Output of a DFT surrogate (not calculations).

Within ML-r²SCAN, NbCu2O4Br (space group Aea2) is found to have a magnetic moment of 0.000 Bohr magnetons per atom.
Ba3P2Pb9Se2O23 (space group C2/c) was studied in ML-r²SCAN, where its 13 component of the elastic stiffness tensor in Voigt notation equals 38 GPa.
CsBaCaH3S (space group P4/nmm) was studied in ML-r²SCAN, where its volume per atom equals 24.9 Å³ per atom.
La6Pu2As3Se (space group C2/m) was studied in ML-r2SCAN+rVV10, where its imaginary part of the dielectric constant due to interband transitions at 5 eV equals 7.82.